Surrogate-model predictions for materials that may not exist

| Crystal | Method | Remark | Hole barrier from β-Al1.5In0.5O3 into β-AlIn0.25Ga0.75O3 [eV] |
|---|---|---|---|
| β-Al1.5In0.5O3/β-AlIn0.25Ga0.75O3 on β-Al1.25Ga0.75O3(001) | an ML model of a dielectric-dependent hybrid + SOC | this method failed a lab check | -0.08 |